Machine-learning estimates, not calculations

monoclinic HfO₂ (P2₁/c), Te_O–Ba_Hf center
functional: ML-HSE
Eb ((Ba_Hf-Te_O)²⁻ formed from Ba_Hf²⁻ + Te_O⁰, positive if bound): 0.93 eV

4H-SiC (P6₃mc), S_C–Pt_C center
functional: ML-predicted HSE
remark: shallow levels aren't counted
acceptor level (-/0) above Ev: 3.03 eV

θ-Al2O3 (C2/m), Cd on Al's site next to interstitial Be
functional: ML-estimated HSE
remark: shallow levels aren't counted
transition level (-/+) above Ev: 5.45 eV

HfZrO4 (Pc), Mn on Hf's site next to Ti on Hf's site, an ordered alloy
functional: estimated HSE
Eb ((Mn_Hf-Ti_Hf)³⁻ formed from Mn_Hf²⁻ + Ti_Hf⁻, positive if bound): -0.15 eV

baddeleyite (ZrO₂), Lu_Zr–Fe_Zr center
functional: ML-predicted HSE
Eb ((Fe_Zr-Lu_Zr)⁻ formed from Fe_Zr⁰ + Lu_Zr⁻, positive if bound): 0.19 eV

zircon-type ZrSiO₄, Y_Si–Nb_Zr center
functional: ML-HSE
remark: shallow levels aren't counted
double acceptor level (2-/-) above Ev: 5.91 eV

w-AlN, Mnᵢ–V_Al center
functional: surrogate HSE
remark: shallow levels aren't counted
double donor level (+/2+) above Ev: 1.45 eV

beta-Si₃N₄ (P6₃/m), Liᵢ–Se_N center
functional: surrogate HSE
Eb ((Se_N-Liᵢ)⁰ formed from Se_N⁻ + Liᵢ⁺, positive if bound): 1.65 eV

diamond cubic Si, Hᵢ–Se_Si center
functional: estimated HSE
Eb (neutral defects, positive if bound): 1.68 eV

hexagonal GaN, K_Ga–C_N center
functional: estimated HSE
remark: shallow levels aren't counted
transition level (2+/4+) above Ev: 0.63 eV

α-quartz SiO₂ (P3₂21), Li_Si–B_Si center
functional: ML-estimated HSE
Eb ((B_Si-Li_Si)³⁻ formed from B_Si⁻ + Li_Si²⁻, positive if bound): -0.74 eV